ML estimates (not simulated directly):

- RbRuCl6 (R-3m): ML-r2SCAN+rVV10 formation enthalpy -1.1 eV/atom
- Ca3Mg7Ag2 (R-3m): ML-r²SCAN formation enthalpy -0.1 eV/atom
- Li2MnTeO6 (#146): ML-r2SCAN+U formation enthalpy -1.8 eV/atom
- Sr2Mg14TiZn7Cu2 (#160): ML-r²SCAN formation enthalpy -0.1 eV/atom